Surrogate-model predictions for real and hypothetical materials (not simulated directly).

Ge11As23Sb22Te23S21 glass by ML-HSE06 hybrid DFT (remark: a learned potential made the glass) → predicted energy gap excluding band tails 1.56 eV
As34Se46S20 glass by ML-r2SCAN+D3 (remark: a learned potential made the glass) → predicted energy gap excluding band tails 1.76 eV
Ge23Te16Se33S28 glass by ML-HSE06 hybrid DFT (remark: a learned potential made the glass) → predicted energy gap excluding band tails 2.23 eV
Ge5As15Te40Se40 glass by ML-HSE06 hybrid DFT (remark: a learned potential made the glass) → predicted energy gap excluding band tails 1.60 eV
Si0.74La0.19Ti0.07O1.531N0.249 glass by ML-r2SCAN meta-GGA (remark: a learned potential made the glass) → predicted E_g including tail states 2.79 eV
Si0.57Sr0.23Al0.2O1.524N0.097 glass by ML-HSE06 hybrid DFT (remark: a learned potential made the glass) → predicted E_g including tail states 4.90 eV
amorphous S81Sr19 oxynitride with 14% N by ML-HSE06 hybrid DFT (remark: a learned potential made the glass) → predicted E_g including tail states 4.63 eV
(Ta2O5)0.47(Al2O3)0.39(Y2O3)0.14 glass by ML-HSE06 hybrid DFT (remark: a learned potential made the glass) → predicted E_g including tail states 4.95 eV
Si0.48Y0.23Sc0.17Ti0.12O1.447N0.236 glass by ML-r2SCAN meta-GGA (remark: a learned potential made the glass) → predicted E_g including tail states 2.80 eV
Si0.88Ti0.08Mg0.04O1.001N0.64 glass by ML-HSE06 hybrid DFT (remark: a learned potential made the glass) → predicted E_g including tail states 3.16 eV
Ga18Sb4Te78 glass by ML-HSE06 hybrid DFT (remark: a learned potential made the glass) → predicted energy gap excluding band tails 1.23 eV
(Ta2O5)0.448(SiO2)0.507(Al2O3)0.045 glass by ML-HSE06 hybrid DFT (remark: a learned potential made the glass) → predicted E_g including tail states 4.87 eV
(TeO2)0.87(La2O3)0.102(Y2O3)0.028 glass by ML-r2SCAN meta-GGA (remark: a learned potential made the glass) → predicted E_g including tail states 2.60 eV
amorphous Si72Ta28 oxide by ML-HSE06 hybrid DFT (remark: a learned potential made the glass) → predicted E_g including tail states 5.36 eV
amorphous Sb26S74 by ML-HSE06 hybrid DFT (remark: a learned potential made the glass) → predicted energy gap excluding band tails 1.94 eV
Ta0.57Si0.43O1.239N0.697 glass by ML-HSE06 hybrid DFT (remark: a learned potential made the glass) → predicted E_g including tail states 3.20 eV
amorphous Ge62Al24Ti14 oxide by ML-HSE06 hybrid DFT (remark: a learned potential made the glass) → predicted E_g including tail states 4.60 eV
(TiO2)0.67(SiO2)0.33 glass by ML-r2SCAN meta-GGA (remark: a learned potential made the glass) → predicted E_g including tail states 2.97 eV
Ga57Si20As5Sb18 glass by ML-r2SCAN+D3 (remark: a learned potential made the glass) → predicted energy gap excluding band tails 1.48 eV
Si0.54Al0.46O0.96N0.54 glass by ML-r2SCAN meta-GGA (remark: a learned potential made the glass) → predicted E_g including tail states 3.51 eV
Ga29As9S62 glass by ML-r2SCAN+D3 (remark: a learned potential made the glass) → predicted energy gap excluding band tails 2.11 eV
(SiO2)0.71(Al2O3)0.194(Y2O3)0.097 glass by ML-HSE06 hybrid DFT (remark: a learned potential made the glass) → predicted E_g including tail states 5.78 eV
amorphous Si75Ta18Y7 oxynitride with 40% N by ML-HSE06 hybrid DFT (remark: a learned potential made the glass) → predicted E_g including tail states 3.44 eV
Ge54Sb16Se30 glass by ML-HSE06 hybrid DFT (remark: a learned potential made the glass) → predicted energy gap excluding band tails 1.44 eV
Si8As15Sb13Te17Se47 glass by ML-HSE06 hybrid DFT (remark: a learned potential made the glass) → predicted energy gap excluding band tails 1.93 eV
(Al2O3)0.348(SiO2)0.485(Sc2O3)0.167 glass by ML-HSE06 hybrid DFT (remark: a learned potential made the glass) → predicted E_g including tail states 5.55 eV
amorphous As23Te77 by ML-HSE06 hybrid DFT (remark: a learned potential made the glass) → predicted energy gap excluding band tails 1.20 eV
Ge18As14Te68 glass by ML-r2SCAN+D3 (remark: a learned potential made the glass) → predicted energy gap excluding band tails 0.97 eV
Ga0.87Mg0.13O1.191N0.162 glass by ML-HSE06 hybrid DFT (remark: a learned potential made the glass) → predicted E_g including tail states 3.57 eV
amorphous As52Ta25Ti23 oxide by ML-r2SCAN meta-GGA (remark: a learned potential made the glass) → predicted E_g including tail states 3.19 eV
(SiO2)0.889(Al2O3)0.111 glass by ML-r2SCAN meta-GGA (remark: a learned potential made the glass) → predicted E_g including tail states 4.99 eV
Si0.47Ta0.27La0.26O1.483N0.348 glass by ML-r2SCAN meta-GGA (remark: a learned potential made the glass) → predicted E_g including tail states 3.11 eV